Predictions of a model fitted to DFT for materials that may not exist:

Calculations on KPuCl6 (C2/m, no. 12) with ML-r²SCAN+rVV10 yield an enthalpy of formation of -1.90 eV per atom. With ML-DFT-r2SCAN, we obtain for BaSrCu3P5 (P-3m1) an enthalpy of formation of -0.63 eV per atom. Calculations on K$_2$TlGdI$_6$ (C2, No. 5) with ML-r²SCAN+rVV10 yield an enthalpy of formation of -1.44 eV per atom. With ML-HSE06+D3, we obtain for Cs2TlGaPo4 (I-4) an enthalpy of formation of -0.55 eV per atom.